Surrogate-model predictions

Crystal, Functional, Remark, Work of separation [J/m²]
cubic Rb2TeCl6(111) grown on hexagonal MoTe2(0001), surrogate r2SCAN+rVV10, -, 0.24
tetragonal CuGaSe2(101) grown on zinc-blende BeTe(110), surrogate r2SCAN+rVV10, -, 0.33
cubic LaRh2(110) grown on rhombohedral ZnPtF6(01-12), surrogate r2SCAN+rVV10, this method failed a lab check: work of separation, 4.26
β-W(100) grown on cubic GaAs(100), surrogate r2SCAN+rVV10, this method failed a lab check: work of separation, 3.22
tetragonal Ta5Si3(110) grown on tetragonal Ta5Ge3(110), surrogate r2SCAN+rVV10, -, 6.05
orthorhombic HfTe5(010) grown on bcc W(111), surrogate r2SCAN+rVV10, -, 1.93
CrB-structured NbB(111)–Ag(001) interface, surrogate r2SCAN+rVV10, "this method has passed no lab check, and failed one on pairs that react", 2.64
β-NaFeO2-structured MgSiN2(100)–Au(111) interface, surrogate r2SCAN+rVV10, this method failed its lab check, 1.39
cubic SiC2N4(100) grown on orthorhombic AlTaO4(010), surrogate r2SCAN+rVV10, -, 1.23
Fm-3m Pb(100) on I41md NbAs(001), surrogate r2SCAN+rVV10, -, 2.56
Fm-3m NaF(100) on Fm-3m RbF(100), surrogate r2SCAN+rVV10, -, 0.25
sinoite-structured Si2N2O(010)–Ag(001) interface, surrogate r2SCAN+rVV10, this method failed its lab check, 1.21
hexagonal Mg(10-10) grown on cubic TbHg(110), surrogate r2SCAN+rVV10, -, 1.66
cubic Fe(100) grown on cubic Cu3Au(100), surrogate r2SCAN+rVV10, -, 3.41
P63/mmc Zn(0001) on F-43m GaP(111)B, surrogate r2SCAN+rVV10, this method failed a lab check: work of separation, 1.46
hexagonal Nb3S4(10-10) grown on trigonal TiSe2(0001), surrogate r2SCAN+rVV10, -, 1.31
Pm-3m NiAl(110) on Cmc21 SrBi2Ta2O9(110), surrogate r2SCAN+rVV10, this method failed a lab check: work of separation, 1.04
tetragonal Ir3Si(101) grown on rhombohedral LaAlO3(10-11), surrogate r2SCAN+rVV10, this method failed a lab check: work of separation, 1.39
Fm-3m LiF(100) on I-42d CaGeN2(001), surrogate r2SCAN+rVV10, -, 0.66
P-3m1 CaCd2P2(10-11) on Pnnm InS(010), surrogate r2SCAN+rVV10, -, 0.73
fcc Pt(100) grown on tetragonal Mn2Au(103), surrogate r2SCAN+rVV10, -, 4.28
orthorhombic ZrSi(111) grown on hcp Os(0001), surrogate r2SCAN+rVV10, -, 4.14
RuAl(110) on Si-ended Mo3Si(110) (A15 structure), surrogate r2SCAN+rVV10, "this method has passed no lab check, and failed one on pairs that react", 4.17
Sn-terminated 211 MAX-structured Zr2SnC(0001)–Ta(110) interface, surrogate r2SCAN+rVV10, "this method has passed no lab check, and failed one on pairs that react", 3.67
tetragonal Zr2Ni(110) grown on hexagonal ZrNi3(0001), surrogate r2SCAN+rVV10, -, 4.6
body-centered tetragonal In(101) grown on CrB-type TaB(010), surrogate r2SCAN+rVV10, -, 3.23
Fm-3m Th(100) on R-3m Ti5Al2C3(0001), surrogate r2SCAN+rVV10, -, 2.82
fluorite ThO2(110) grown on perovskite NdScO3(001), surrogate r2SCAN+rVV10, -, 1.69
R-3m CuRhO2(01-12) on P42/mnm SnO2(100), surrogate r2SCAN+rVV10, -, 1.18
B2 ErMg(110) grown on cubic CoSi(100), surrogate r2SCAN+rVV10, -, 3.29
CsCl-type NdZn(110) grown on cubic C(100), surrogate r2SCAN+rVV10, this method failed a lab check: work of separation, 3.38
Cmcm LaRh(001) on R-3m LiPb(11-20), surrogate r2SCAN+rVV10, -, 1.44